Estimated by a model fitted to DFT

Task: estimate the surrogate r²SCAN+rVV10 result for rhombohedral UO₂F₂(0001) covered by SiO₂(001) (P4₁2₁2).
Answer: work of interfacial separation 1.23 J/m²

Q: What does surrogate r²SCAN+rVV10 give for cubic Co₂MnSi(110) covered by cubic HfW₂(110)?
A: The work of interfacial separation is 4.51 J/m².

Task: estimate the surrogate r²SCAN+rVV10 result for P63/mmc GaS(0001) on F-43m CdTe(111)B.
Answer: work of interfacial separation 0.22 J/m²

Task: estimate the surrogate r²SCAN+rVV10 result for orthorhombic AlGaN₂(100) [wurtzite (11-20)] covered by hexagonal Zr₂N₂S(0001).
Answer: work of interfacial separation 2.05 J/m²

Task: estimate the surrogate r²SCAN+rVV10 result for monoclinic HfO₂(10-1) covered by tetragonal Ti₅Se₄(110) (remark: this method failed a lab check: work of separation).
Answer: work of interfacial separation 1.23 J/m²

Q: What does surrogate r²SCAN+rVV10 give for P6/mmm LaZn5(0001) on Pnma SnSe(100) (remark: this method failed a lab check: work of separation)?
A: The work of interfacial separation is 1.01 J/m².

Task: estimate the surrogate r²SCAN+rVV10 result for TiO₂(100) (P4₂/mnm) covered by monoclinic AlNbO₄(20-1).
Answer: work of interfacial separation 0.67 J/m²

Q: What does surrogate r²SCAN+rVV10 give for cubic Li₃NbO₄(100) covered by cubic PdCu₃(100) (remark: this method failed a lab check: work of separation)?
A: The work of interfacial separation is 0.8 J/m².

Task: estimate the surrogate r²SCAN+rVV10 result for Pt(001) on SrVO3(110) (cubic perovskite structure) (remark: this method has passed no lab check, and failed one on pairs that react).
Answer: work of separation (WoS) 1.47 J/m²

Q: What does surrogate r²SCAN+rVV10 give for cubic SrTiO₃(110) covered by orthorhombic InS(010)?
A: The work of interfacial separation is 0.82 J/m².

Q: What does surrogate r²SCAN+rVV10 give for cubic Na(111) covered by cubic CoSi₂(111)?
A: The work of interfacial separation is 1.64 J/m².

Q: What does surrogate r²SCAN+rVV10 give for orthorhombic Cr₃C₂(100) covered by cubic SrHg(110)?
A: The work of interfacial separation is 2.33 J/m².

Task: estimate the surrogate r²SCAN+rVV10 result for TiSi₂(001) (Cmcm) covered by orthorhombic ZrGe(010).
Answer: work of interfacial separation 2.5 J/m²

Task: estimate the surrogate r²SCAN+rVV10 result for trigonal CaMg₂As₂(0001) covered by cubic DyH₂(111) (remark: this method failed a lab check: work of separation).
Answer: work of interfacial separation 0.86 J/m²

Task: estimate the surrogate r²SCAN+rVV10 result for LaInO₃(001) covered by La(001) (remark: this method failed a lab check: a work of adhesion's change between two substrates).
Answer: work of separation (WoS) 3.07 J/m²

Q: What does surrogate r²SCAN+rVV10 give for rhombohedral CrBr₃(0001) covered by cubic RuAl(110) (remark: this method failed a lab check: work of separation)?
A: The work of interfacial separation is 0.45 J/m².

Task: estimate the surrogate r²SCAN+rVV10 result for orthorhombic SiS₂(110) covered by tetragonal Co₂B(101) (remark: this method failed a lab check: work of separation).
Answer: work of interfacial separation 0.8 J/m²

Q: What does surrogate r²SCAN+rVV10 give for P42/mnm RuO2(100) on I4/mmm OsAl2(001) (remark: this method failed a lab check: work of separation)?
A: The work of interfacial separation is 2.91 J/m².

Task: estimate the surrogate r²SCAN+rVV10 result for tetragonal K₂MgH₄(001) covered by tetragonal Hf₂Si(001) (remark: this method failed a lab check: work of separation).
Answer: work of interfacial separation 0.61 J/m²

Task: estimate the surrogate r²SCAN+rVV10 result for SiO₂(100) (P4₁2₁2) covered by hexagonal Pt₂Ge(10-11) (remark: this method failed a lab check: work of separation).
Answer: work of interfacial separation 1.99 J/m²

Task: estimate the surrogate r²SCAN+rVV10 result for 4H SiC(11-20) covered by cubic ScS(100) (remark: this method failed a lab check: work of separation).
Answer: work of interfacial separation 2.03 J/m²

Task: estimate the surrogate r²SCAN+rVV10 result for OsB₂(210) covered by Au(111) (remark: this method has passed no lab check, and failed one on pairs that react).
Answer: work of separation (WoS) 2.36 J/m²

Task: estimate the surrogate r²SCAN+rVV10 result for I4/mcm V5Si3(100) on F-43m YNiBi(110) (remark: this method failed a lab check: work of separation).
Answer: work of interfacial separation 2.7 J/m²

Task: estimate the surrogate r²SCAN+rVV10 result for cubic Li₂S(111) covered by tetragonal NbP(001) (remark: this method failed a lab check: work of separation).
Answer: work of interfacial separation 1.45 J/m²